Machine-learning estimates, not calculations

According to ML-predicted r2SCAN+rVV10, V(110)/Ni3P(101) has a work of separation (WoS) of 4.79 J/m^2.
At the ML-predicted r2SCAN+rVV10 level, Fm-3m Au(100) on I-42m Cu2CdGeTe4(110) (remark: this method failed a lab check: work of separation) shows a work of separation (WoS) of 1.4 J/m^2.
At the ML-predicted r2SCAN+rVV10 level, a CuZn(110) coating on V-terminated V3Si(111) (A15 structure) (remark: this method has passed no lab check, and failed one on pairs that react) shows an interfacial cleavage energy of 3.61 J/m^2.
According to ML-predicted r2SCAN+rVV10, Pb2ZrTiO6(110) [perovskite (100)]/IrP3(100) has a work of separation (WoS) of 0.94 J/m^2.
At the ML-predicted r2SCAN+rVV10 level, Ni3Se2(01-12)/FeNi(100) shows a work of separation (WoS) of 2.6 J/m^2.
At the ML-predicted r2SCAN+rVV10 level, tetragonal YSi2(103)/MgO2H2(0001) (remark: this method failed a lab check: work of separation) shows a work of separation (WoS) of 0.34 J/m^2.
At the ML-predicted r2SCAN+rVV10 level, Be(10-10)/BeO(10-10) (remark: this method failed a lab check: work of separation) shows a work of separation (WoS) of 1.1 J/m^2.
According to ML-predicted r2SCAN+rVV10, Pt6Si5(001)/ZrH2(101) has a work of separation (WoS) of 2.59 J/m^2.
At the ML-predicted r2SCAN+rVV10 level, RuB2(110)/BP(110) (remark: this method failed a lab check: work of separation) shows a work of separation (WoS) of 2.69 J/m^2.
At the ML-predicted r2SCAN+rVV10 level, PdCoO2(01-12)/NiO(100) (remark: this method failed a lab check: work of separation) shows a work of separation (WoS) of 1.95 J/m^2.
At the ML-predicted r2SCAN+rVV10 level, Nb3Al2C(100)/Al(110) shows a work of separation (WoS) of 3.17 J/m^2.
At the ML-predicted r2SCAN+rVV10 level, a Ni(001) coating on OsB2(210) (ruthenium diboride structure) (remark: this method has passed no lab check, and failed one on pairs that react) shows an interfacial cleavage energy of 3.91 J/m^2.
At the ML-predicted r2SCAN+rVV10 level, Nb5Si3(100)/Ta2N(10-10) shows a work of separation (WoS) of 4.32 J/m^2.
At the ML-predicted r2SCAN+rVV10 level, a TiAl(101) coating on TaSi2(11−21) (C40 structure) (remark: this method has passed no lab check, and failed one on pairs that react) shows an interfacial cleavage energy of 3.58 J/m^2.
At the ML-predicted r2SCAN+rVV10 level, Ni2Si(100)/TiO2(101) [I4_1/amd] (remark: this method failed a lab check: work of separation) shows a work of separation (WoS) of 1.21 J/m^2.
According to ML-predicted r2SCAN+rVV10, Mo(100)/NiSb(10-10) has a work of separation (WoS) of 3.12 J/m^2.
At the ML-predicted r2SCAN+rVV10 level, Pmmn Ag3Sn(100) on Fm-3m Li2Te(111) (remark: this method failed a lab check: work of separation) shows a work of separation (WoS) of 0.48 J/m^2.
At the ML-predicted r2SCAN+rVV10 level, P4/nmm BiOF(001) on C2/c ZnSiO3(110) shows a work of separation (WoS) of 0.65 J/m^2.
At the ML-predicted r2SCAN+rVV10 level, ZrSi2(001)/MoC(10-10) shows a work of separation (WoS) of 3.67 J/m^2.
According to ML-predicted r2SCAN+rVV10, CoSi2(111)/Nb3Te(111) has a work of separation (WoS) of 3.78 J/m^2.
At the ML-predicted r2SCAN+rVV10 level, LaBi(100)/Ti(10-10) shows a work of separation (WoS) of 2.07 J/m^2.
At the ML-predicted r2SCAN+rVV10 level, I4/mcm Mo2B(001) on Cmcm La3TaO7(100) (remark: this method failed a lab check: work of separation) shows a work of separation (WoS) of 1.1 J/m^2.
According to ML-predicted r2SCAN+rVV10, Mo(110) on Li2O(111) (antifluorite structure) (remark: this method failed a lab check: a work of adhesion's change between two substrates) has an interfacial cleavage energy of 0.81 J/m^2.
At the ML-predicted r2SCAN+rVV10 level, hexagonal Co(0001)/ZrB12(100) shows a work of separation (WoS) of 4.37 J/m^2.
At the ML-predicted r2SCAN+rVV10 level, VB2(10-12)/YCo5(0001) shows a work of separation (WoS) of 4.49 J/m^2.
According to ML-predicted r2SCAN+rVV10, HfO2(010) [Pbca]/InBO3(10-11) has a work of separation (WoS) of 2.13 J/m^2.
According to ML-predicted r2SCAN+rVV10, LuPd(110)/CrSb(0001) has a work of separation (WoS) of 2.09 J/m^2.
At the ML-predicted r2SCAN+rVV10 level, Au2O3(100)/KLaO2(0001) shows a work of separation (WoS) of 1.46 J/m^2.
At the ML-predicted r2SCAN+rVV10 level, F-43m AlAs(110) on P63/mmc CaIn2P2(10-10) shows a work of separation (WoS) of 0.94 J/m^2.
At the ML-predicted r2SCAN+rVV10 level, Pd(100)/hexagonal Si3N4(10-10) (remark: this method failed a lab check: work of separation) shows a work of separation (WoS) of 2.75 J/m^2.
At the ML-predicted r2SCAN+rVV10 level, Zr(0001) on VB(101) (CrB structure) (remark: this method has passed no lab check, and failed one on pairs that react) shows an interfacial cleavage energy of 4.25 J/m^2.
According to ML-predicted r2SCAN+rVV10, Pbcn W2C(111) on Immm Na2PtO2(011) (remark: this method failed a lab check: work of separation) has a work of separation (WoS) of 1.39 J/m^2.